Estimated by a model fitted to DFT

crystal; functional; remark; work of separation [J/m2]
R-3m PdCoO2(01-12) on Pnma CuSbS2(001); ML-predicted r²SCAN+rVV10; this method failed a lab check: work of separation; 1.11
rhombohedral NaLuS2(10-14) covered by tetragonal Sr4As2O(001); ML-predicted r²SCAN+rVV10; -; 0.63